Estimates from a network trained on simulations for materials that may not exist.

crystal, symmetry, theory, shear modulus of elasticity [GPa]
hafnium zinc tin oxide (HfZn2SnO6), P21212, ML-r2SCAN, 73
cesium sodium thallium antimonide (CsNaTlSb), C2/m, ML-r²SCAN+rVV10, 8.4
La2GaSn3GePt6, R3m, ML-r2SCAN, 32.3
KCaWReO8, P2/c, ML-r2SCAN, 20.3
intermetallic SrAu10Bi, Pmmm, ML-r2SCAN, 21.6
tantalum niobium aluminum boride (Ta2Nb4Al3B3), P63/mmc, ML-r2SCAN, 131
Zr5B8Pt12, I4/mcm, ML-r2SCAN, 98
SrIr2GaGe, P-62m, ML-r2SCAN, 54
rhodium sulfide (Rh3S4), C2/m, ML-r2SCAN, 66
copper scandium iridium oxide (Cu3Sc2IrO6), C2/m, ML-r²SCAN+U, 42.3
K4TlVMo2O12, P-3, ML-r2SCAN, 15.6
intermetallic TiPdIn, P63/mmc, ML-r2SCAN, 45.0
barium magnesium oxide (BaMg2O3), C2/m, ML-r²SCAN+rVV10, 51
MoB2O6, P21, ML-r²SCAN+U, 24.2
CsK3Rb2Fe2F12, Fm-3m, ML-r²SCAN+U, 16.1
intermetallic Ca3Sn, Pm-3m, ML-r2SCAN, 27.9
Mn24Al6CoRu14, Cmmm, ML-r2SCAN, 94
Cs3TlFeMo4O16, P-42m, ML-r²SCAN+U, 10.8
indium cobalt aluminum oxide (InCo2AlO6), I4/mmm, ML-r2SCAN, 91
CoNi5, C2/m, ML-r2SCAN, 105
MgCuPd6, P4/mmm, ML-r2SCAN, 45.1
Sr3La5Y2In3Si15Sn2, Amm2, ML-r2SCAN, 39.5
hafnium chromium antimonide (HfCrSb4), P-1, ML-PBEsol, 50
RbMgAu2C24F49, P-1, ML-r2SCAN, 4.34